Source of all values: a machine-learned model estimating the named method's output, not calculations or measurements. Some random noise has been added.

For the nearest-neighbour configuration of the Se vacancy and an adsorbed Ta atom in monolayer MoSe2, the estimated HSE06 neutral-state binding energy is 2.61 eV.
System: a vacancy left by a missing Ga atom immediately neighbouring one Nb atom in place of a host Ga atom in GaSb; functional: estimated HSE06; neutral complex binding energy: 0.8 eV.
The table lists the estimated HSE06 pair binding energy (energy of the isolated neutral defects minus that of the neutral pair) for the Pt-on-B substitution and substitutional Sb on the N site on neighbouring sites in cubic BN as 1.6 eV.
The table lists the estimated HSE06 neutral-pair binding energy (positive when the pair is more stable than its separate neutral parts) for a pair of adjacent defects in CdTe comprising an interstitial vanadium atom and the Al_Cd substitutional defect as about 1.1 eV.
